Machine-learning estimates, not calculations

Task: estimate the surrogate hybrid DFT (HSE06) result for Br on O's site next to Ca on Hf's site in monoclinic HfO2 (space group P21/c) (remark: shallow levels aren't counted).
Answer: (+1/−1) charge transition level above the VBM 1.44 eV

Q: What does ML-estimated hybrid DFT (HSE06) give for the S–Mo complex (S_P–Mo_In) in zinc-blende indium(III) phosphide (space group F-43m) (remark: shallow levels aren't counted)?
A: The (+2/+1) charge transition level above the VBM is 0.72 eV.